Rough figures, taken from calculations and perturbed at random

- monoclinic ZrO2, Mg on Zr's site next to Y on Zr's site: approximate HSE06 (remark: the host may rearrange around Mg_Zr–Y_Zr(+2); the host may rearrange around Mg_Zr–Y_Zr(+1)) thermodynamic charge transition level (+2/+1) from the valence band 0.16 eV
- ferroelectric orthorhombic HfO2, nearest-neighbour configuration of one Mg atom in place of a host Hf atom and substitutional N on the O site: approximate HSE06 (remark: the host may rearrange around Mg_Hf–N_O(0); Mg_Hf–N_O(-1) has rearranged away from the named sites; the host may rearrange around Mg_Hf–N_O(-1)) transition level above valence band (0/-1) 2.14 eV